Estimates for ideal, clean interfaces

According to ML-r²SCAN+rVV10, tetragonal tungsten disilicide (001) with a tetragonal La2BiO2(101) overlayer has a work of separation (WoS) of 1.66 J/m^2.